Machine-learning estimates, not calculations

formula & space group & system & functional & remark & result \\
\hline
zircon, ZrSiO4 & - & N_O-C_i pair & estimated HSE06 & shallow levels aren't counted & +1/0 level relative to the VBM 3.95 eV \\
h-BN & P63/mmc & Al_B-K_B complex & ML-estimated HSE06 & shallow levels aren't counted & energy of the -1/-2 transition above the valence band top 3.05 eV \\
sphalerite ZnTe & - & Ti_Zn-Y_Zn complex & surrogate HSE06 & - & neutral-state association energy 0.52 eV \\
α-Al2O3 & - & O in place of one Al atom paired with Zn in place of one Al atom & estimated HSE06 & shallow levels aren't counted & transition level above valence band (-4/-5) 7.14 eV \\
β-Ga2O3 & C2/m & As_O-Ge_Ga complex & surrogate HSE06 & shallow levels aren't counted & transition level above valence band (+1/0) 2.05 eV \\
beta-SiC & - & Au on C's site next to Cl on Si's site & ML-HSE06 & - & binding energy of the neutral pair 4.4 eV \\
GaN & - & Cl_N bound to a nearest-neighbour N vacancy with charge +3, wurtzite & estimated HSE06 & - & migration barrier 4 eV \\
bixbyite In2O3 & - & In monovacancy and Ag substituting for In side by side & ML-estimated HSE06 & - & fixed-charge binding energy (q = -1) 1.21 eV \\
diamond (C) & - & nearest-neighbour pair of a single Co atom replacing C and the F_C substitutional defect & ML-predicted HSE06 & shallow levels aren't counted & ε(+1/0) − E_V 1.69 eV \\
periclase (MgO) & - & nearest-neighbour configuration of a single C atom replacing Mg and Mn at a site normally held by Mg & ML-HSE06 & - & neutral-state association energy 1.11 eV \\
CaF2 & Fm-3m & interstitial Sn, q = 0, fluorite-type & ML-r2SCAN & - & migration energy 0.89 eV \\
hafnon, HfSiO4 & - & complex of an Al_Hf substitution and P in place of one Si atom & ML-predicted HSE06 & - & reaction energy gain for Al_Hf(-1) + P_Si(-3) → Al_Hf–P_Si(-4) -0.42 eV \\
InGaZnO4 & P2/m & B on Zn's site next to Ti on Zn's site, an ordered alloy & surrogate HSE06 & - & binding energy (positive if they attract) (Fermi level at the conduction band's bottom) -0.33 eV \\
fluorite-type CoSi2 & - & Hf on the Si site paired with a Si vacancy & ML-estimated r2SCAN & - & energy barrier for diffusion (excluding formation) 2.29 eV \\
hexagonal La2O3 & - & Zn replacing a La atom paired with a V_O vacancy & ML-predicted HSE06 & - & pair binding energy (Zn_La(-3) + v_O(0) → Zn_La–v_O(-3)) 0.67 eV \\
m-HfO2 & - & Se substituting for O and an interstitial O atom on neighbouring sites & ML-estimated HSE06 & - & binding energy (positive if they attract) (Se_O(0) + O_i(0) → Se_O–O_i(0)) 1.67 eV \\
c-BAs & - & Ge on B's site next to Hf on B's site & ML-predicted HSE06 & - & binding energy, neutral complex from neutral partners -0.31 eV \\
SiGe, ordered as zinc blende (the real alloy is random) & - & Sb substituting for Ge beside Ag on the Si site & ML-HSE06 & shallow levels aren't counted & +1/0 thermodynamic level (from VBM) 0.09 eV \\
silicon & - & Se at a site normally held by Si next to an interstitial H atom & ML-predicted HSE06 & - & binding energy (positive if they attract) (between neutral defects) 1.68 eV \\
zinc-blende ZnS & - & substitutional S on the Zn sublattice paired with a vacant S site & ML-predicted HSE06 & shallow levels aren't counted & transition level for +2/0 relative to the VBM 1.28 eV \\
monoclinic ZrO2 & P21/c & Sr replacing a Zr atom next to a vacant Zr site & ML-HSE06 & - & fixed-charge binding energy (q = -2) 1.11 eV \\
HfZrO4 & Pc & complex of substitutional As on the Zr sublattice and a Zr_O substitution, an ordered alloy & ML-estimated HSE06 & - & energy released by the reaction As_Zr(+1) + Zr_O(+6) → As_Zr–Zr_O(+7) 0.45 eV \\
rutile TiO2 & P42/mnm & 1NN complex of a single Mg atom replacing Ti with Li at a site normally held by Ti & estimated HSE06 & - & complex binding energy for total charge -5 -0.43 eV \\
zinc-blende InP & - & +3 state of Cr in interstitial configuration & surrogate HSE06 & - & rate-limiting migration barrier 1.47 eV \\
bixbyite Y2O3 & - & Cl substituting for O with the S_O substitutional defect as its nearest neighbour & ML-estimated HSE06 & - & binding energy evaluated at the conduction band's bottom 0.27 eV \\
bixbyite Sc2O3 & - & complex of the Cl_O substitutional defect and a single Ga atom replacing Sc at nearest-neighbour separation & ML-HSE06 & - & pair binding energy for a Fermi level at the conduction band's bottom 0.8 eV \\
zinc-blende GaSb & - & B substituting Ga and migrating via a Ga vacancy carrying total charge -1 & surrogate r2SCAN & - & migration barrier 2.07 eV \\
wurtzite AlN & P63mc & complex of a Ga_Al substitution and tungsten replacing an aluminum atom & ML-predicted HSE06 & - & equilibrium binding energy at mid-gap -0.04 eV \\
bulk 2H-WSe2 & - & Al_W substitutional defect with a single Nb atom replacing W as its nearest neighbour & estimated HSE06 & shallow levels aren't counted & thermodynamic charge transition level (-1/-2) from the valence band 0.71 eV \\
zinc-blende GaP & - & In_Ga-N_P pair & ML-estimated HSE06 & - & binding energy of the neutral pair 0.25 eV \\
wurtzite ZnO & - & Mn_Zn-V_Zn pair & surrogate HSE06 & shallow levels aren't counted & +1/0 charge-state transition energy above the VBM 0.78 eV \\
α-quartz SiO2 & - & P-on-Si substitution adjacent to an extra Li atom between lattice sites & estimated HSE06 & - & binding energy (positive if they attract) (P_Si(-1) + Li_i(+1) → P_Si–Li_i(0)) 2.1 eV \\